Surrogate-model predictions

Crystal, Space group, Case, Functional, Remark, Result
wurtzite GaN, -, defect pair of La on the Ga site and Cd on the Ga site, ML-estimated HSE06, shallow levels aren't counted, (-/0) defect level above the top of the valence band 0.77 eV
m-ZrO2, -, defect pair of Si on the O site and Hf on the Zr site, ML-predicted HSE06, shallow levels aren't counted, (4+/6+) defect level above the top of the valence band 2.37 eV
4H-SiC, -, defect pair of vanadium on the Si site and Be on the C site, ML-HSE06, shallow levels aren't counted, (-/0) defect level above the top of the valence band 1 eV
HfO2, Pca21, S on O's site next to interstitial Mn, estimated HSE06, shallow levels aren't counted, (3+/5+) defect level above the top of the valence band 1.47 eV
zinc-blende GaAs, F-43m, Cu on Ga's site next to Zr on Ga's site, ML-HSE06, shallow levels aren't counted, (-/0) defect level above the top of the valence band 0.23 eV
α-quartz SiO2, #154, defect pair of Te on the O site and P on the O site, surrogate HSE06, shallow levels aren't counted, (+/2+) defect level above the top of the valence band 1.54 eV
2H-WSe2, -, defect pair of a Ni interstitial defect and a Cr interstitial defect, ML-estimated HSE06, shallow levels aren't counted, (+/2+) defect level above the top of the valence band 0.67 eV
wurtzite AlN, #186, defect pair of a H interstitial defect and Mo on the Al site, estimated HSE06, shallow levels aren't counted, (3+/4+) defect level above the top of the valence band 0.5 eV
BN, F-43m, Ni on B's site next to a vacancy of N, ML-estimated HSE06, shallow levels aren't counted, (0/+) defect level above the top of the valence band 1.57 eV
diamond cubic Si, -, defect pair of a Ni interstitial defect and substitutional vanadium, surrogate HSE06, shallow levels aren't counted, (0/+) defect level above the top of the valence band 0.53 eV
θ-Al2O3, -, defect pair of a N interstitial defect and As on the Al site, ML-HSE06, shallow levels aren't counted, (3-/-) defect level above the top of the valence band 6.37 eV
β-Ga2O3, #12, defect pair of a N interstitial defect and F on the O site, ML-estimated HSE06, shallow levels aren't counted, (0/+) defect level above the top of the valence band 1.91 eV